README: all listed values are machine-learned estimates of what the stated method would give and should not be cited as calculations or measurements. Some random noise has been added.

As for the Cr_i defect placed at the ScGe-on-Ge(001) interface (remark: an idealized interface), the segregation energy (minimum dopant energy over interface sites minus its energy within the semiconductor) with ML-r2SCAN comes out at -2.19 eV.
We consider one Co atom in an interstitial position sitting between the YZn (relaxed from COD 1541248) film and the Si(110) surface (remark: an idealized interface), for which the ML-r2SCAN interface segregation energy (lowest-energy interface site minus semiconductor bulk site) is -2.2 eV.
For the segregation energy for Mg on a host lattice site at the interface of SiGe(001) with an overlayer of Lu (hcp) (remark: an idealized interface), the ML-r2SCAN value is -0.5 eV.
Estimated segregation energy per atom (most stable interface position minus a position inside the semiconductor) for one Na atom in an interstitial position at the interface of SiGe(001) with an overlayer of Ga (remark: an idealized interface) (ML-r2SCAN): about -1.6 eV.
Within ML-r2SCAN, the segregation energy per dopant atom for the Os/Si(001) interface with B substituting for Si (remark: an idealized interface) comes to -1.24 eV.
In this work, the bulk-to-interface transfer energy (dopant energy at the best interface site minus that in the semiconductor) for Ni at an interstitial site at the interface that Si(110) forms with WGe2 (MoSi2 type) (remark: an idealized interface) at the ML-r2SCAN level is -1.5 eV.
Estimated bulk-to-interface segregation energy for the Ag interstitial at the boundary between Ge(001) and a film of Sc5Pb3 (remark: an idealized interface) (ML-r2SCAN): -1.9 eV.
